Estimated by a model fitted to DFT

Task: estimate the ML-r²SCAN+rVV10 result for Ta₃AlC₂(0001)/RuAl(110).
Answer: work of separation W_sep 5.6 J m-2

Task: estimate the ML-r²SCAN+rVV10 result for NaScO₂(101̄4)/Ca₃SiO(100).
Answer: work of separation W_sep 0.7 J m-2

Q: What does ML-r²SCAN+rVV10 give for CaWO₄(101)/Sr₂ZnN₂(110)?
A: The work of separation W_sep is 1.2 J m-2.

Q: What does ML-r²SCAN+rVV10 give for TaNi₂(112)/Pt(111)?
A: The work of separation W_sep is 5.5 J m-2.

Task: estimate the ML-r²SCAN+rVV10 result for Co₂Si(100)/CoAl(110).
Answer: work of separation W_sep 4.1 J m-2

Task: estimate the ML-r²SCAN+rVV10 result for P-31c Ti3O(0001) on I4/mmm Sr2ZnN2(110) (remark: this method failed a lab check: work of separation).
Answer: work of separation W_sep 3.4 J m-2

Task: estimate the ML-r²SCAN+rVV10 result for Cu₂SnTe₃(010)/InGaO₃(0001) (remark: this method failed a lab check: work of separation).
Answer: work of separation W_sep 0.8 J m-2

Q: What does ML-r²SCAN+rVV10 give for R-3m PdCoO2(0001) on P63/mmc MnAs(10-10)?
A: The work of separation W_sep is 3.2 J m-2.

Task: estimate the ML-r²SCAN+rVV10 result for Nd₂O₂Se(011̄1)/TlCl(100).
Answer: work of separation W_sep 0.3 J m-2

Q: What does ML-r²SCAN+rVV10 give for RbCl(100)/BAs(100)?
A: The work of separation W_sep is 0.4 J m-2.

Task: estimate the ML-r²SCAN+rVV10 result for Sb₂Se₃(100)/CuBr(100).
Answer: work of separation W_sep 0.4 J m-2

Task: estimate the ML-r²SCAN+rVV10 result for P63/mmc Ti3Al(0001) on P63/mmc V2GaC(0001).
Answer: work of separation W_sep 5.2 J m-2